Throughout this document, values are a machine-learned model's estimates of what the named functional would produce, not calculations or measurements. Some random noise has been added.

Estimated HSE06 puts the defect-pair binding energy for the nearest-neighbour pair of Zn on the Ge sublattice and Li at an interstitial site in germanium (remark: all defects neutral) at 1.6 eV.
For interstitial Co immediately neighbouring Ca substituting for Si in SiGe (F-43m), the pair binding energy (neutral charge states, negative if unbound) at the estimated HSE06 level of theory is 2.0 eV.
Within estimated HSE06, the defect-pair binding energy (all species neutral, positive for attraction) for S substituting for Se paired with a single Te atom replacing Se at nearest-neighbour distance in monolayer WSe2 comes to 0.4 eV.
In the estimated HSE06 description of a single O interstitial as a nearest neighbour of O at a site normally held by Ge in Ge, the binding energy (separated minus paired, all defects neutral) is about 1.27 eV.
Estimated best-site segregation energy (interface minus semiconductor interior) for one Na atom in an interstitial position placed at the VSi2-on-Ge(111) interface (remark: an idealized interface) (estimated r2SCAN): about -0.04 eV.
With exchange and correlation described by estimated r2SCAN, the relaxed work of separation (cost per unit area of detaching the film, with the impurity on the more favourable face) for the Pd(001)-on-Li3PO4(010) (lithiophosphate structure) interface carrying 1.1e15 atoms/cm² of O (remark: not checked against measurements) is 0.1 J/m2.
Next is interstitial C in the first coordination shell of substitutional Sc on the Ga site in β-Ga2O3, where estimated HSE06 puts the pair binding strength (energy by which the neutral pair lies below its separate neutral constituents) at -0.4 eV.
At the estimated HSE06 level, the defect-defect binding energy for substitutional Li on the Zn site adjacent to the Cl interstitial in ZnTe (remark: all defects neutral) is 1.2 eV.
Q: What is the estimated HSE06 neutral complex binding energy for an interstitial H atom paired with a single Cr interstitial at nearest-neighbour distance in HfZrO4 (Pc)? A: about 0.9 eV.
The short answer is that the estimated r2SCAN interface segregation energy (lowest-energy interface site minus semiconductor bulk site) for substitutional Sb at the interface that Si(001) forms with VN (remark: an idealized interface) is -1.2 eV.
